tetragonal Cl₂₄FrK₇Pd₄ in I4/m, #87
functional: ML-HSE
estimated E_g: 2.22 eV

amorphous Se₆₅Ge₂₃As₁₂
functional: ML-r2SCAN+rVV10
remark: a learned potential made the glass
tensile modulus: 14.6 GPa

tetragonal IrO₇V₂ in I4/mcm, #140, (111) surface
functional: ML-r²SCAN
γ_surf: 0.71 J/m²

CaSmIn4Pd2 in Cmcm
functional: ML-r²SCAN
electrical resistivity at 300 K: 29.1 μΩ-cm

cubic CoGa(110) deposited on cubic Lu₂O₃(110)
functional: ML-r2SCAN+rVV10 with HSE06 band edges
remark: this method failed a lab check
φ_Bn: 2.50 eV

Pm-3n Nb3Te(110) on P-4m2 InGaSb2(100) [zincblende (110)]
functional: ML-r2SCAN+rVV10 with HSE06 band edges
remark: this method failed a lab check
φ_Bn: 0.02 eV

tetragonal C₃HfO₈ in P-4m2, #115
functional: ML-HSE06+D3
estimated E_g: 5.95 eV

KLiP2O6 in C2/c
functional: ML-r2SCAN+U
B_0: 36.6 GPa

orthorhombic Co₄Ga₃Sc in Imm2, #44, (121) surface
functional: ML-r²SCAN
work function Φ: 4.31 eV

triclinic B₈Fe₃Ga₃O₂₄Sm₂ in P-1, #2
functional: ML-r2SCAN+U
electron band mass: 48 mₑ

SrZrO3/CaZr0.5Sn0.5O3 on KTa0.5Nb0.5O3(001)
functional: an ML model of a dielectric-dependent hybrid + spin-orbit coupling
remark: this method failed a lab check
ΔE_v (SrZrO₃ relative to CaZr₀.₅Sn₀.₅O₃): 0.18 eV

InAs0.8125Sb0.1875/AlSb on In0.3125Ga0.6875Sb(001)
functional: ML-HSE06 + spin-orbit coupling
remark: this method failed a lab check
ΔE_c (AlSb relative to InAs₀.₈₁₂₅Sb₀.₁₈₇₅): 1.40 eV